Output of a DFT surrogate for known or invented materials

formula; symmetry; system; theory; remark; result
triclinic Tl2SiSnGe3Te4Se7; P1; H(i); an ML model of the study of a defect (r2SCAN+rVV10, against HSE06's band edges); further charges may be stable; ΔHf of the defect at EF = E_VBM + Eg/2 in its most favorable growth limit 1.16 eV
RuSc on amorphous Al2O3; -; -; ML-DFT (r2SCAN); a learned potential made the glass; ideal work of separation with unrelaxed surfaces 3.42 J/m2
monoclinic C5H5N6NaO; P21/c; -; ML-r2SCAN+rVV10; -; electron effective mass m* 7.8 mₑ
BiAuO2; P63/mmc; -; ML-r2SCANh; without LO-TO splitting; top zone-centre optical mode 666 cm^-1
orthorhombic Y2RuO5; Pmmm; -; ML-hybrid DFT (HSE06); -; estimated bandgap 1.58 eV
amorphous SiO2/HfO2 with an oxide layer of 75% Nb and 25% P; -; -; ML-DFT (r2SCAN); "a learned potential made the glass; this method failed a lab check; the HfO2 is largely crystalline"; Vt shift -0.325 V
(3-2-12) rhombohedral Ru3Zn4 surface; R-3; -; ML-DFT (r2SCAN); -; work function 4.69 eV
rhombohedral CuZnAsO4; R-3; -; ML-r2SCAN+U; -; estimated bandgap 0.59 eV
orthorhombic KCuHf2Se5; Cmcm; Hf(K), optimal growth conditions for forming the defect; ML-r2SCAN+rVV10 with HSE06 band edges; further charges may be stable; E_form (EF at midgap) 2.16 eV
a-Si0.7Al0.3O1.35N0.34–GaN interface; -; -; ML-r2SCAN with hybrid band edges; "a learned potential made the glass; this method failed a lab check"; electron barrier height 3.44 eV
monoclinic La3Au7Ge4; C2/m; -; ML-hybrid DFT (HSE06); -; estimated bandgap 0.00 eV
PdSbTe; P213; neutral Pd vacancy, Pd-rich; ML-DFT (r2SCAN); -; formation enthalpy 1.68 eV